Surrogate-model predictions

| compound | theory | remark | ideal work of separation [J m⁻²] |
|---|---|---|---|
| P63/mmc WB2(0001) on Fm-3m Ag(110) | ML-predicted r2SCAN+rVV10 | - | 2.81 |
| bismuth indate (110)/orthorhombic strontium zirconate (101) interface | ML-predicted r2SCAN+rVV10 | - | 1.51 |
| aluminum nitride (0001)A/6H silicon carbide (0001)B interface | ML-predicted r2SCAN+rVV10 | - | 7.32 |
| copper dialuminide (101)/calcium hydride bromide (001) interface | ML-predicted r2SCAN+rVV10 | this method failed a lab check: work of separation | 0.19 |
| ZrMo2(110)/BiAlO3(11-20) interface | ML-predicted r2SCAN+rVV10 | this method failed a lab check: work of separation | 4.15 |
| I41/amd Sn(100) on Fm-3m Al(110) | ML-predicted r2SCAN+rVV10 | - | 1.25 |
| silver(100)/tin monosulfide (100) interface | ML-predicted r2SCAN+rVV10 | this method failed a lab check: work of separation | 0.88 |
| LaRu2(111)/RuAl2(001) interface | ML-predicted r2SCAN+rVV10 | this method failed a lab check: work of separation | 2.49 |
| barium orthovanadate (01-12)/copper(I) bromide (110) interface | ML-predicted r2SCAN+rVV10 | - | 0.63 |
| Co2MnSi(111)/cobalt disilicide (110) interface | ML-predicted r2SCAN+rVV10 | - | 4.47 |
| YGe(111)/ScAlN2(010) [wurtzite (10-10)] interface | ML-predicted r2SCAN+rVV10 | this method failed a lab check: work of separation | 1.7 |
| scandium monosilicide (010)/Nb5Te4(100) interface | ML-predicted r2SCAN+rVV10 | - | 0.7 |
| β-silicon nitride-structured silicon nitride (10−10)/lead(001) interface | ML-predicted r2SCAN+rVV10 | this method failed its lab check | 0.62 |
| calcium chromate (100)/Cu2MgSiS4(010) interface | ML-predicted r2SCAN+rVV10 | - | 0.64 |
| P4/mmm TiAl(101) on P-4m2 AlGaAs2(112) [zincblende (110)] | ML-predicted r2SCAN+rVV10 | this method failed a lab check: work of separation | 1.79 |
| P6/mmm SrPd5(0001) on Fm-3m Pt(111) | ML-predicted r2SCAN+rVV10 | - | 3.74 |
| cubic cadmium selenide (110)/copper germanium sulfide (010) interface | ML-predicted r2SCAN+rVV10 | - | 0.39 |
| TiPtGe(110)/scandium(III) telluride (001) interface | ML-predicted r2SCAN+rVV10 | - | 1.87 |
| copper dialuminide (101)/hafnium trisulfide (001) interface | ML-predicted r2SCAN+rVV10 | this method failed a lab check: work of separation | 0.77 |
| HoHg(111)/Mg4Nb2O9(0001) interface | ML-predicted r2SCAN+rVV10 | this method failed a lab check: work of separation | 2.21 |
| technetium(10-10)/niobium phosphide (001) interface | ML-predicted r2SCAN+rVV10 | - | 4.71 |
| lutetium tantalate (010)/beryllium oxide (10-10) interface | ML-predicted r2SCAN+rVV10 | - | 0.63 |
| SiC2N4(100)/lithium zinc nitride (100) interface | ML-predicted r2SCAN+rVV10 | - | 1.1 |
| P42/mnm Ti2N(110) on P63/mmc Cd(0001) | ML-predicted r2SCAN+rVV10 | - | 2.67 |